# Neural-network predictions for possibly hypothetical materials

Formula  Space group  System  Functional  Remark  Result
ScMnPd2  I4/mmm  (001) surface  ML-DFT-r2SCAN  -  E_surf 1.62 J/m^2
Rh2CoOs  Cmcm  -  ML-DFT-r2SCAN  -  ΔEf 0.05 eV atom⁻¹
K8ThMo6O24  P-1, triclinic  -  ML-DFT-r2SCAN  -  high-frequency dielectric constant ε∞ 2.86
Mg4Ag3Pd  P4/mmm, tetragonal  -  ML-DFT-r2SCAN  -  shear modulus 31.3 GPa
film of body-centered tetragonal In(101) on α-B6O(01-12)  -  -  ML-r²SCAN+rVV10  this method failed a lab check  ideal work of separation (W_sep) 2.10 J/m^2
CsTmLuBiCl10  Pbcm, orthorhombic  -  ML-DFT-r2SCAN  -  shear modulus 7.5 GPa
KHCO3  P21/c  -  ML-DFT-HSE06  -  estimated energy gap 6.93 eV
Fm-3m Li2Te(111) on P21/c Ba2Bi2O5(100)  -  -  ML-r²SCAN+rVV10 with HSE06 band edges  -  Ev(Li2Te) - Ev(Ba2Bi2O5) 1.10 eV
film of chalcopyrite CuBS2(110) on cubic V3Si(100)  -  -  ML-r²SCAN+rVV10  this method failed a lab check  ideal work of separation (W_sep) 2.48 J/m^2
Ta5B6 on Si(111), with segregated O  -  -  ML-DFT-r2SCAN  -  interfacial energy 0.50 J/m^2
ZrSnGe4O12  P-421m  -  ML-r²SCAN+rVV10  -  B0 239 GPa
SrGe6N8  Imm2, orthorhombic  (110)-oriented surface, from the bulk band edges  ML-DFT-r2SCAN  -  ionization potential (IP) 5.23 eV
MoNi4/In2AsP(110) Schottky contact  -  -  ML-DFT-r2SCAN  -  interfacial energy 0.47 J/m^2
Ta5GaP2  I4/mcm  -  ML-DFT-r2SCAN  -  ΔEf -0.69 eV atom⁻¹
SrThO3  Pm-3m, cubic  -  ML-r²SCAN, averaged at 300 K, over all directions  -  mean hole effective mass mh* 1.05 m_0
PbGeTeSe  R3m  (10-11) surface  ML-r²SCAN+rVV10  -  ionization potential (IP) 4.60 eV